Rough figures, taken from calculations and perturbed at random.

What does approximate r²SCAN give for the vacancy formation energy of diffusion of the Ge_Ir-V_Ir complex in fcc Ir? about 1.80 eV.
Within approximate r²SCAN, the bulk-to-interface segregation energy ΔE_seg (GaAs bulk reference) for interfacial Si occupying Al or Ga lattice sites in the Al0.5Ga0.5As/GaAs(001) heterostructure (at a coverage of 1.56 × 10¹⁴ atoms cm⁻²) comes to 0.0 eV.
Estimated E_bind (energy released on pairing) for E_F at midgap for Nb on Ti's site next to Y on Ti's site in anatase TiO2 (I41/amd) (approximate HSE): 0.2 eV.
Question: For a Ta3Os electrode on Al2O3 (remark: a learned potential made the glass), what is the unrelaxed W_ad in approximate r²SCAN? Answer: 2.80 J/m^2.
